Estimates for ideal, clean interfaces

surrogate r2SCAN+rVV10 gives CuInS2(110)/ZnAs(010) an interface separation energy of 0.8 J/m2.
surrogate r2SCAN+rVV10 gives SrIn2O4(001)/AlGaN2(110) [wurtzite (10-10)] an interface separation energy of 2.38 J/m2.